We used a machine-learned model to estimate what the named method would give for every value below; these are not calculations or measurements. Some random noise has been added.

Within the ML-estimated HSE06 approximation, the pair stabilization energy (energy saved by combining two neutral defects into a neutral complex) for Cu substituting for Ge as a nearest neighbour of the Li-on-Si substitution in SiGe (F-43m) takes the value 1.29 eV.
Estimated trap binding energy (last interstitial only, all species neutral, positive if trapped) for the complex formed when an extra Zr atom between lattice sites joins a vacancy whose nearest neighbours include four N in silicon (ML-estimated HSE06): 1.10 eV.
What does ML-estimated HSE06 give for the binding energy of the added interstitial of one vanadium atom in an interstitial position added to a vacancy decorated with three Zn on adjacent substitutional sites in silicon (remark: all defects neutral)? 1.7 eV.
Within the ML-estimated r2SCAN approximation, the segregation energy (minimum dopant energy over interface sites minus its energy within the semiconductor) for substitutional Zn at the junction of ScNi2Ga and Si(110) (remark: an idealized interface) takes the value -2.2 eV.
Checked the ML-estimated r2SCAN+rVV10 relaxed work of separation (cost per unit area of detaching the film, with the impurity on the more favourable face) for Pt(001) on SrHfO3(001) (orthorhombic perovskite structure) with Mn at an areal density of 7.4 nm^-2 where the two meet (remark: this method failed a lab check: a work of adhesion's change between two substrates) and got 1.9 J/m².
In the case of a pair of adjacent defects in germanium comprising interstitial Ta and interstitial C, the neutral-pair binding energy (positive when the pair is more stable than its separate neutral parts) from ML-estimated HSE06 is 2.27 eV.
Method: ML-estimated HSE06; property: total cluster binding energy; structure: the N2V cluster in germanium (remark: all defects neutral); value: about 3.2 eV.
This section concerns the Co(0001)/Al-ended 211 MAX-type V2AlC(0001) stack with 13.9 atoms of Cl per square nanometre between the layers (remark: not checked against measurements), whose relaxed interfacial work of separation in ML-estimated r2SCAN is 1.8 J/m2.
Evaluating the binding energy (neutral pair relative to its separate neutral parts, positive if bound) for a complex of Bi substituting for W and a single S vacancy at nearest-neighbour separation in WS2 (P63/mmc) with ML-estimated HSE06 gives 1.8 eV.
We report the ML-estimated r2SCAN+rVV10 interfacial work of separation (both surfaces relaxed, impurity retained by the one that binds it more strongly) for a film of Rh(111) on rock salt-type KBr(001) with O at 5.9 atoms per nm² at the interface (remark: this method failed a lab check: a work of adhesion's change between two substrates) as 0.5 J/m2.
With ML-estimated HSE06, the pairwise binding energy for the 1NN complex of one Te atom in place of a host O atom with Bi occupying one O site in Ga2O3 (C2/m) (remark: all defects neutral) is about -0.4 eV.
The ML-estimated HSE06 pair binding energy (neutral charge states, negative if unbound) for zinc-blende AlAs containing the La_Al substitutional defect and S occupying one As site as nearest neighbours is about 1.21 eV.
Turning to the Fe_Ge substitutional defect as a nearest neighbour of substitutional Re on the Ge site in SiGe (remark: all defects neutral), the ML-estimated HSE06 defect-pair binding energy amounts to 0.3 eV.
Using ML-estimated HSE06, we find that the pairwise binding energy for the Pd_Sn substitutional defect and interstitial Li in adjacent positions in the SnO lattice (remark: all defects neutral) is about 2.32 eV.
At the ML-estimated HSE06 level, the pair binding energy for the nearest-neighbour configuration of Cd substituting for Ge and Pt at a site normally held by Ge in germanium (remark: all defects neutral) is about 0.5 eV.
The ML-estimated r2SCAN work of separation (relaxed, with the impurity staying on whichever surface gives the lower energy) for LiTaO3(10-10) (lithium niobate structure) coated with Cr(110), with 0.79 ML of O at the boundary (remark: not checked against measurements) is about 0.3 J/m².
